Estimated by a model fitted to DFT

| compound | theory | remark | work of separation [J/m²] |
|---|---|---|---|
| tetragonal Ti5Te4(100)/tetragonal ZrO2(100) | surrogate r²SCAN+rVV10 | this method failed a lab check: work of separation | 0.8 |
| cubic RuAl(110)/tetragonal Ti4O5(101) | surrogate r²SCAN+rVV10 | - | 4.2 |
| cubic LaP(100)/cubic BaSnO3(100) | surrogate r²SCAN+rVV10 | - | 2.6 |
| Fm-3m Ir(111) on Cmcm FeAl6(111) | surrogate r²SCAN+rVV10 | - | 5 |
| orthorhombic CaTi2O4(001)/cubic Pd(100) | surrogate r²SCAN+rVV10 | - | 2.2 |
| Im-3m Nb(110) on Pm-3n W(100) | surrogate r²SCAN+rVV10 | - | 5.4 |
| orthorhombic GeSe(100)/cubic SrTe(100) | surrogate r²SCAN+rVV10 | - | 0.5 |
| hexagonal MoC(10-10)/tetragonal Ba2ZnN2(101) | surrogate r²SCAN+rVV10 | this method failed a lab check: work of separation | 1 |
| hexagonal ThNi2(10-10)/cubic RuAl(110) | surrogate r²SCAN+rVV10 | - | 4.2 |
| hexagonal Ti2AlN(10-10)/tetragonal HfH2(112) | surrogate r²SCAN+rVV10 | - | 1.7 |
| tetragonal In(001)/orthorhombic Pt2Ge3(201) | surrogate r²SCAN+rVV10 | - | 1.7 |
| rhombohedral HgIn(11-20)/hexagonal Ti2InN(0001) | surrogate r²SCAN+rVV10 | - | 3 |
| tetragonal CuAl2(110)/tetragonal HfH2(112) | surrogate r²SCAN+rVV10 | - | 2.3 |
| cubic K2SnCl6(110)/tetragonal CuInSe2(110) | surrogate r²SCAN+rVV10 | - | 0.3 |
| I41/a BaAu2O4(101) on C2/m Y2Si2O7(110) | surrogate r²SCAN+rVV10 | - | 1 |
| cubic Ta(111)/rhombohedral RbTbSe2(10-14) | surrogate r²SCAN+rVV10 | this method failed a lab check: work of separation | 1.5 |
| tetragonal AlInP2(112) [zincblende (110)]/cubic HoAuSn(110) | surrogate r²SCAN+rVV10 | - | 1.5 |
| cubic LiAlGe(110)/orthorhombic Si2CN4(100) | surrogate r²SCAN+rVV10 | - | 1.3 |
| hexagonal Ti5Si3(10-10)/cubic ErMg(100) | surrogate r²SCAN+rVV10 | - | 2.9 |
| C2/m NbAs2(10-1) on Pm-3m MgPd(100) | surrogate r²SCAN+rVV10 | - | 2.2 |
| cubic LiAlSi(100)/orthorhombic RuAs2(101) | surrogate r²SCAN+rVV10 | - | 2.4 |
| cubic Au(100)/hexagonal Ti2GaN(0001) | surrogate r²SCAN+rVV10 | - | 4.5 |
| cubic Sr3BiN(110)/rhombohedral Ga2O3(01-12) | surrogate r²SCAN+rVV10 | - | 1.7 |
| cubic YbPd(110)/rhombohedral CuAlO2(01-12) | surrogate r²SCAN+rVV10 | this method failed a lab check: work of separation | 1.4 |
| cubic ZrMo2(110)/hexagonal Ti2InN(0001) | surrogate r²SCAN+rVV10 | - | 4.2 |
| orthorhombic RuSb2(110)/cubic Cu3TaSe4(110) | surrogate r²SCAN+rVV10 | - | 0.8 |
| tetragonal HfO2(001)/monoclinic HfZrO4(001) [ferroelectric hafnia (100)] | surrogate r²SCAN+rVV10 | - | 3.6 |
| cubic BaF2(111)/cubic KCl(100) | surrogate r²SCAN+rVV10 | - | 0.2 |
| TaN(10-10) (P-62m)/cubic RbI(110) | surrogate r²SCAN+rVV10 | this method failed a lab check: work of separation | 0.9 |
| P63/mmc Sm(0001) on Pm-3m YMg(110) | surrogate r²SCAN+rVV10 | - | 1.9 |
| P63/mmc Tc(10-11) on Fm-3m Ag(111) | surrogate r²SCAN+rVV10 | - | 3.1 |
| P4/mmm TaRu(111) on Cmc21 Ge2ON2(100) | surrogate r²SCAN+rVV10 | this method failed a lab check: work of separation | 3.6 |